Estimates from a network trained on simulations for possibly hypothetical materials (not calculations):

ML-r²SCAN with HSE06's shift predicts that amorphous Hf15Ta10.3Sr5Zr3O66.7 (remark: a learned potential made the glass; this method failed a lab check) has a predicted E_Tauc of 5.03 eV.
ML-r²SCAN with HSE06's shift gives amorphous Si21.4La11.8Ga2.5O64.3 (remark: a learned potential made the glass; this method failed a lab check) a predicted E_Tauc of 6.41 eV.